Formula & Symmetry & System & Theory & Remark & Result \\
\hline
Ag$_2$Co$_3$(As$_2$O$_7$)$_2$ & P$\bar{1}$ & - & ML-r2SCAN+U & - & bulk modulus 89 GPa \\
TlGa3(BO3)4 & P21/c & - & ML-r2SCAN, averaged at 300 K, over all directions & - & mean hole mass 4.7 mₑ \\
Hf$_2$ZrN$_4$ & Cmcm & neutral vacancy on the N sublattice (V$_\text{N}$), N-rich & ML-r2SCAN & - & formation energy 2.15 eV \\
β-Al$_x$In$_{1-x}$GaO$_3$ (x = 0.75)/β-Al$_{1.25}$In$_{0.25}$Ga$_{0.5}$O$_3$ heterostructure grown on β-Al$_{1.25}$In$_{0.25}$Ga$_{0.5}$O$_3$(001) & - & - & an ML model of a dielectric-dependent hybrid + SOC & this method failed a lab check & electron barrier from the first layer into the second 0.23 eV \\
CaGd3AlCdS8 & P-1 & temperature: 300 & ML-r2SCAN+rVV10 & - & mean lattice thermal conductivity with one isotope of each element at 300 K by the Boltzmann equation in r2SCAN 1.20 W/(m K) \\
ZnSe/ZnS$_{1-x}$Te$_x$ (x = 0.5) heterostructure grown on GaAs$_{0.9375}$Sb$_{0.0625}$(110) & - & - & ML-HSE06 + SOC & this method failed a lab check & electron barrier from the first layer into the second 0.39 eV \\
Tl2TmBiSe4 & R-3m & - & ML-r2SCAN & - & static dielectric constant 47.6 \\
YS contact on c-BN(001) & - & - & ML-r2SCAN & - & interface energy 3.20 J/m² \\